Estimates, from a fitted model

For each compound: ML-estimated highest zone-centre phonon frequency [cm⁻¹]; ML-estimated formation enthalpy [eV/atom]
Ca$_{2}$ZnMoO$_{6}$: 801 -2.6
GeTe$_{5}$: 204 -0.05
Cs$_{3}$HfF$_{7}$: 524 -3.6
Mg1.86Fe0.14SiO4: 971 -3.1
CrSnTe$_{3}$: 249 -0.31
Cu(NSiS)$_{2}$: 1104 -0.74
In$_{3}$Sn$_{2}$S$_{2}$: 269 -0.38
DySb$_{3}$Co (Pm$\bar{3}$n, No. 223): 234 -0.58
Si$_{2}$Tc: 448 -0.42
Rb$_{2}$NaSmCl$_{6}$: 270 -2.4
Ti$_{3}$FeS$_{6}$: 386 -1.4
Hg$_{2}$SCl$_{2}$: 369 -0.64
CaEu12P2Br18O9: 559 -2.6
NdDyO$_{3}$: 602 -3.8
Nd4GdGa3O12: 690 -3.2
GdCo$_{0.3}$Fe$_{0.7}$O$_{2.968}$: 666 -2.8
Cu1.6Mn0.4O2: 602 -1.1
RbNiC$_{2}$: 1966 0.15
Mn(NaS)$_{2}$ (P$\bar{3}$m1, No. 164): 311 -1.3
ReBr$_{5}$: 295 -0.42
SnTeO$_{4}$: 802 -1.5
GaAs$_{0.53}$P$_{0.47}$: 364 -0.46
RbInH$_{2}$CO$_{5}$: 2842 -1.6